Values estimated by a neural network for real and hypothetical materials (not calculations).

- InxGa1−xAs (x = 0.625)/AlSb, strained to In0.9375Ga0.0625P (001): ML-HSE06 + SOC (remark: this method failed a lab check) conduction-band offset (AlSb minus In0.625Ga0.375As) 0.9 eV
- CaBaSiS4 (space group P21/m, No. 11): ML-DFT-r2SCAN r2SCAN high-frequency relative permittivity 4.5
- ScB2 on AlGaN2(000-1): ML-r2SCAN with HSE06 band edges (remark: this method failed a lab check) electron barrier height 0.2 eV
- As4W2Se7O7 (space group P3): ML-r2SCAN+U+rVV10 bulk modulus K 23 GPa
- Ga2Pd (space group Pnma, No. 62): ML-DFT-r2SCAN plasma frequency 5.5 eV
- K2FeGeTe4 (space group I-42m), N on Te's site: ML-r2SCAN+rVV10 with HSE06 band edges (remark: further charges may be stable) (0/1-) thermodynamic transition level above the valence band edge 0.6 eV
- (221) PtNi4La surface (space group Cmmm, No. 65): ML-DFT-r2SCAN vacuum work function 3.8 eV
- film of Mo(110) [Im-3m] on Bi2Te3(0001) [R-3m]: ML-r2SCAN+rVV10 with HSE06 band edges (remark: this method failed a lab check) electron barrier height -0.7 eV
- C9H7ClN2S2 (space group P21), (100) surface: ML-r2SCAN+rVV10 IP 5.2 eV
- Ag(100)–1L MoSi2N4 interface: ML-r2SCAN+rVV10 with HSE06 band edges (remark: this method failed a lab check) electron barrier height 0.1 eV
- TiTc(110) [Pm-3m] on top of InGaN2(010) [Pmc21] [wurtzite (10-10)]: ML-r2SCAN+rVV10 (remark: this method failed a lab check) work of separation 3.3 J/m2
- GeSi2 (space group R-3m, No. 166): ML-r2SCAN, quasi-harmonic to first order r²SCAN orientation-averaged coefficient of linear thermal expansion at 300 K 4 ×10⁻⁶ K⁻¹
- ZnxCd1−xSe (x = 0.1875)/MgSe1−xTex (x = 0.3125), strained to Hg0.4375Mg0.5625Se (110): ML-HSE06 + SOC (remark: this method failed a lab check) valence-band offset (Zn0.1875Cd0.8125Se minus MgSe0.6875Te0.3125) 0.2 eV
- a-Ge22Sb18Se60: an ML model of a learned potential mass density 4.7 g/cm^3
- Zr2InCuBi4O13 (space group P-1): ML-DFT-HSE06 electronic contribution to the dielectric constant 6.1
- Pt2NiSi3 (space group Pnma, No. 62), neutral Ni vacancy, nickel chemical potential at its upper limit: ML-DFT-r2SCAN ΔE_f 1.7 eV
- KNa2Y5Si2O12 (space group Pnma): ML-DFT-r2SCAN effective hole mass 3 m0
- Al9Ni2La (space group P6/mmm, No. 191): ML-DFT-r2SCAN ρ(300 K) 25 μΩ·cm
- Ag3In3Y14P4 (space group R-3, No. 148): ML-r2SCAN+rVV10 shear modulus of elasticity 36 GPa
- NbCoSe5 (space group P21/m, No. 11): ML-DFT-r2SCAN shear modulus of elasticity 20 GPa
- film of TmNiSb(110) [F-43m] on CaTiO3(010) [Pnma]: ML-r2SCAN+rVV10 with HSE06 band edges (remark: 4f levels left out) valence-band offset (TmNiSb minus CaTiO3) 3.7 eV
- (10-1) GaRbP2 surface (space group P21, No. 4): ML-DFT-r2SCAN γ_surf 0.3 J/m2
- Li2Zn2Fe6OF23 (space group P21): ML-r2SCAN+U electron band mass 26 m0
- Ga2Sc3Y5S10O5 (space group C2/c, No. 15): ML-DFT-r2SCAN (remark: without LO-TO splitting) highest Γ-point phonon frequency 622 cm⁻¹